Li₃AgMgTeO₆ in C2, no. 5 was studied in ML-r2SCAN meta-GGA, where its formation energy equals -1.8 eV per atom.
Within ML-r2SCAN+rVV10, Na₂Cu₂HfS₄ in P4bm, no. 100 is found to have a formation energy of -1.1 eV per atom.
Ga₆SiPd₃Rh in I4̄, no. 82 was studied in ML-r2SCAN meta-GGA, where its formation energy equals -0.4 eV per atom.
La2MnIr3P4 in P-4m2 was studied in ML-r2SCAN meta-GGA, where its formation energy equals -1.1 eV per atom.
Within ML-HSE06 hybrid DFT, KSb in Pnma, no. 62 is found to have a formation energy of -0.5 eV per atom.
La₆Sb₂ScSe₃ in C2/m, no. 12 was studied in ML-r2SCAN+rVV10, where its formation energy equals -1.7 eV per atom.
Pt₂RhSi in Pmn2₁, no. 31 was studied in ML-r2SCAN meta-GGA, where its formation energy equals -0.6 eV per atom.
Within ML-r2SCAN meta-GGA, AgMo₂N₃ in P6̄m2, no. 187 is found to have a formation energy of -0.4 eV per atom.
Al10V5Cu15Ni18Ru12 in Immm was studied in ML-r2SCAN meta-GGA, where its formation energy equals -0.3 eV per atom.
Tl₂BaSnTe₄ in Pnma, no. 62 was studied in ML-r2SCAN+rVV10, where its formation energy equals -0.7 eV per atom.
ScAg₃Ge₃ in Cmcm, no. 63 was studied in ML-r2SCAN meta-GGA, where its formation energy equals -0.1 eV per atom.
Within ML-r2SCAN+rVV10, Li₂Ni₄P₃Se₉ in F222, no. 22 is found to have a formation energy of -0.4 eV per atom.